* Si1−xGex (x = 0.09375)/Si1−xGex (x = 0.40625) heterojunction grown on Si0.875Ge0.125(001): ML-HSE06 + spin-orbit coupling (remark: this method failed a lab check) conduction-band offset (Si0.59375Ge0.40625 minus Si0.90625Ge0.09375) 0.15 eV
* YCuTe2O8 (space group P1, No. 1): ML-r²SCAN electron effective mass 0.82 m0